ML estimates for real and hypothetical materials (not first-principles results):

According to ML-r2SCAN+rVV10 with HSE06 band edges, monoclinic AlNbO$_4$(110) covered by cubic NaBr(100), fit 2 has a hole barrier from the film into the substrate of 0.91 eV.

At the ML-r2SCAN+rVV10 with HSE06 band edges level, cubic Si(100) covered by orthorhombic Sb$_2$Se$_3$(101) shows a hole barrier from the film into the substrate of -0.20 eV.

At the ML-r2SCAN+rVV10 with HSE06 band edges level, tetragonal Sr$_2$TiO$_4$(001) covered by cubic Ba$_2$MgWO$_6$(100) shows a hole barrier from the film into the substrate of -0.37 eV.

According to ML-r2SCAN+rVV10 with HSE06 band edges, cubic GaAs(100) covered by trigonal ZrSe$_2$(0001) has a hole barrier from the film into the substrate of -0.64 eV.

At the ML-r2SCAN+rVV10 with HSE06 band edges level, Fm-3m LiCl(100) on F-43m ScNiBi(110) shows a hole barrier from the film into the substrate of -5.25 eV.

At the ML-r2SCAN+rVV10 with HSE06 band edges level, rhombohedral Ge$_4$As$_2$Te$_7$(0001) covered by orthorhombic RuP$_2$(010) shows a hole barrier from the film into the substrate of -1.07 eV.

According to ML-r2SCAN+rVV10 with HSE06 band edges, trigonal Mg$_3$Nb$_6$O$_{11}$(10$\bar{1}$0) covered by rhombohedral RbLuSe$_2$(10$\bar{1}$4) has a hole barrier from the film into the substrate of -1.01 eV.

According to ML-r2SCAN+rVV10 with HSE06 band edges, defect chalcopyrite ZnIn$_2$Se$_4$(100) covered by cubic MgS(100) has a hole barrier from the film into the substrate of 0.95 eV.

According to ML-r2SCAN+rVV10 with HSE06 band edges, InSe(0001) (P6$_3$/mmc) covered by cubic Li$_2$S(111) has a hole barrier from the film into the substrate of 0.38 eV.

At the ML-r2SCAN+rVV10 with HSE06 band edges level, tetragonal TeO$_2$(101) covered by tetragonal ZnSnAs$_2$(110) shows a hole barrier from the film into the substrate of 2.35 eV.

At the ML-r2SCAN+rVV10 with HSE06 band edges level, orthorhombic SrHfO$_3$(001) covered by monoclinic HfS$_3$(001) shows a hole barrier from the film into the substrate of 0.33 eV.

At the ML-r2SCAN+rVV10 with HSE06 band edges level, Pnma SrSnO3(010) on I-42d CuAlTe2(103) shows a hole barrier from the film into the substrate of -2.59 eV.

According to ML-r2SCAN+rVV10 with HSE06 band edges, rhombohedral CuAlO$_2$(01$\bar{1}$2) covered by cubic Ge(100) has a hole barrier from the film into the substrate of 1.93 eV.

According to ML-r2SCAN+rVV10 with HSE06 band edges, C2/m Y2Si2O7(110) on Fm-3m Rb2S(110) has a hole barrier from the film into the substrate of -2.23 eV.

At the ML-r2SCAN+rVV10 with HSE06 band edges level, matlockite-type BaHCl(001) covered by GaSe(0001) (P6$_3$/mmc) shows a hole barrier from the film into the substrate of 0.86 eV.

According to ML-r2SCAN+rVV10 with HSE06 band edges, orthorhombic GdScO$_3$(100) covered by orthorhombic Na$_2$PtO$_2$(011), fit 2 (remark: 4f levels left out) has a hole barrier from the film into the substrate of 1.58 eV.

At the ML-r2SCAN+rVV10 with HSE06 band edges level, cubic ZnTe(100) covered by cubic NaF(100) shows a hole barrier from the film into the substrate of -5.16 eV.

At the ML-r2SCAN+rVV10 with HSE06 band edges level, tetragonal Ga$_2$AsP(100) [zincblende (110)] covered by rhombohedral Al$_2$O$_3$(0001) shows a hole barrier from the film into the substrate of -3.06 eV.

At the ML-r2SCAN+rVV10 with HSE06 band edges level, orthorhombic FeP$_2$(101) covered by rhombohedral La$_4$Ti$_3$O$_{12}$(10$\bar{1}$4) shows a hole barrier from the film into the substrate of -2.59 eV.

According to ML-r2SCAN+rVV10 with HSE06 band edges, F-43m ZnSe(110) on P42/mnm GeO2(100) has a hole barrier from the film into the substrate of 3.09 eV.

According to ML-r2SCAN+rVV10 with HSE06 band edges, hexagonal MoTe$_2$(0001) covered by tetragonal SnF$_4$(001) has a hole barrier from the film into the substrate of -5.25 eV.

According to ML-r2SCAN+rVV10 with HSE06 band edges, tetragonal InGaSb$_2$(100) [zincblende (110)] covered by tetragonal InGaP$_2$(112) [zincblende (110)] has a hole barrier from the film into the substrate of -0.69 eV.

At the ML-r2SCAN+rVV10 with HSE06 band edges level, P63mc CdSe(11-20) on Cmce BaSiN2(010) shows a hole barrier from the film into the substrate of -1.48 eV.

According to ML-r2SCAN+rVV10 with HSE06 band edges, trirutile ZnSb$_2$O$_6$(100) covered by rhombohedral RhF$_3$(0001) has a hole barrier from the film into the substrate of 1.12 eV.